Compound; Method; Remark; Result
Zn(0001)/1L WSe2 junction; ML-r²SCAN+rVV10; -; W_ad (unrelaxed) 0.43 J/m2
crystalline NbZrC2/a-HfO2 interface; ML-DFT-r2SCAN; "a learned potential made the glass; this method failed a lab check"; effective work function (EWF) 4.05 eV